Estimates from a network trained on simulations for possibly hypothetical materials (not first-principles results):

## K2VCd2PO8 (F-43m)
ML-r²SCAN results
Poisson ratio: 0.359

## La3SbAs2 (R3)
ML-r²SCAN results
Poisson ratio: 0.254